At the ML-r2SCAN meta-GGA level, Ca15Y6Er2In4Cu2 (P4mm) shows an imaginary part of the dielectric constant at a wavelength of 633 nm of 10. According to ML-r2SCAN meta-GGA, Sc4Au2Cd5 (P2/m) has a density of 8.0 g/cm^3.